Surrogate-model predictions

{"compound": "strontium zinc oxide (001) (Pnma)/Ge₂ON₂(100) (Cmc2₁)", "method": "ML-r2SCAN+rVV10", "work of separation [J/m²]": 3.1}
{"compound": "SrNbO₃(010) (Pnma)/lanthanum fluoride selenide (101̄0) (P6₃/mmc)", "method": "ML-r2SCAN+rVV10", "remark": "this method failed a lab check: work of separation", "work of separation [J/m²]": 1.3}
{"compound": "ScPtSb(110) (F4̄3m)/tin monosulfide (100) (Pnma)", "method": "ML-r2SCAN+rVV10", "work of separation [J/m²]": 1}
{"compound": "TbMg(100) (Pm3̄m)/tantalum disilicide (101̄1) (P6₄22)", "method": "ML-r2SCAN+rVV10", "work of separation [J/m²]": 3.2}
{"compound": "R-3m RbSmS2(10-14) on P21 Te2O5(100)", "method": "ML-r2SCAN+rVV10", "work of separation [J/m²]": 1}
{"compound": "scandium monosilicide (001) (Cmcm)/scandium disilicate (110) (C2/m)", "method": "ML-r2SCAN+rVV10", "remark": "this method failed a lab check: work of separation", "work of separation [J/m²]": 1}
{"compound": "LaCuO₃(101̄4) (R3̄c)/SrHg(110) (Pm3̄m)", "method": "ML-r2SCAN+rVV10", "work of separation [J/m²]": 2.9}
{"compound": "lanthanum oxytelluride (102) (I4/mmm)/barium hydride (100) (Pnma)", "method": "ML-r2SCAN+rVV10", "work of separation [J/m²]": 0.9}
{"compound": "Fm-3m Ca(100) on I4/mmm TiGa3(001)", "method": "ML-r2SCAN+rVV10", "work of separation [J/m²]": 2}
{"compound": "nickel diantimonide (010) (Pnnm)/BaPd(010) (Cmcm)", "method": "ML-r2SCAN+rVV10", "work of separation [J/m²]": 1.4}
{"compound": "Ni₃Sn₄(001) (C2/m)/zinc aluminate (100) (Fd3̄m)", "method": "ML-r2SCAN+rVV10", "remark": "this method failed a lab check: work of separation", "work of separation [J/m²]": 1.5}
{"compound": "ruthenium aluminide (100) (Pm3̄m)/ScAuSn(110) (F4̄3m)", "method": "ML-r2SCAN+rVV10", "remark": "this method failed a lab check: work of separation", "work of separation [J/m²]": 4.2}
{"compound": "iron(II,III) oxide (111) (Fd3̄m)/HoHg(110) (Pm3̄m)", "method": "ML-r2SCAN+rVV10", "work of separation [J/m²]": 3}
{"compound": "niobium-germanium(100) (Pm3̄n)/Ni₅Ge₃(110) (C2)", "method": "ML-r2SCAN+rVV10", "work of separation [J/m²]": 3.9}
{"compound": "yttrium disilicide (101) (I4₁/amd)/tantalum nitride (100) (Fm3̄m)", "method": "ML-r2SCAN+rVV10", "work of separation [J/m²]": 1.8}
{"compound": "Zr₂InN(0001) (P6₃/mmc)/PtCoO₂(0001) (R3̄m)", "method": "ML-r2SCAN+rVV10", "work of separation [J/m²]": 7.2}